# Surrogate-model predictions for real and hypothetical materials (not simulated directly)

ML-r2SCAN+rVV10 run on NiSc5O4 [P1] finished: E(lowest non-FM order) − E(FM) = -1 meV per magnetic atom
ML-r²SCAN run on Pt10MnB3 [Fm-3m] finished: E(lowest non-FM order) − E(FM) = -2 meV per magnetic atom
ML-r²SCAN run on AlMn6Ge [Cmmm] finished: E(lowest non-FM order) − E(FM) = -113 meV per magnetic atom
ML-r²SCAN run on Au5Mn5Li3Ge5 [Pmmn] finished: E(lowest non-FM order) − E(FM) = -31 meV per magnetic atom